# Learned estimates of DFT results for possibly hypothetical materials (not first-principles results)

[ML-r2SCAN] Ti6MnGa3Fe2Pt3 (Pmm2): d ln M/d ln V = 3.86
[ML-r2SCAN] Sc2CoCu (P4/mmm): d ln M/d ln V = 1.51
[ML-r2SCAN] BaSi2IrO7 (P63mc): d ln M/d ln V = 0.19
[ML-r2SCAN] VMgO4 (P-1): d ln M/d ln V = 0.13
[ML-r²SCAN+rVV10] TaCu2Te4 (Ama2): d ln M/d ln V = 1.41
[ML-r²SCAN+U] In3Mn5O12 (P1): d ln M/d ln V = 0.25
[ML-r2SCAN] In2Hf3Gd2O12 (P1): d ln M/d ln V = 0.00
[ML-r2SCAN] RuBi2NaO6 (R3): d ln M/d ln V = 0.13
[ML-r²SCAN+U] FeTiAg2O4 (P2/m): d ln M/d ln V = 0.05
[ML-r2SCAN] FeTiBr (Pmma): d ln M/d ln V = 1.73
[ML-r2SCAN] Cu2Cr5O12 (C2/m): d ln M/d ln V = 0.53
[ML-r²SCAN+U] LaKFeO6 (P1): d ln M/d ln V = 0.10